Surrogate-model predictions

ML-r2SCAN+rVV10 run on Zr(0001) on MoSi2(001) (remark: this method has passed no lab check, and failed one on pairs that react) finished: interface separation energy = 4.22 J/m²
ML-r2SCAN+rVV10 run on P6/mmm CoSn(10-10) on P4bm Ba2TiSi2O8(100) (remark: this method failed a lab check: work of separation) finished: work of separation per unit area = 0.97 J/m²
ML-r2SCAN+rVV10 run on cubic ScB12(110) on top of hexagonal ScB2(11-20) finished: work of separation per unit area = 4.5 J/m²
ML-r2SCAN+rVV10 run on I41/amd YSi2(001) on C2/m Nb6C5(021) finished: work of separation per unit area = 2.53 J/m²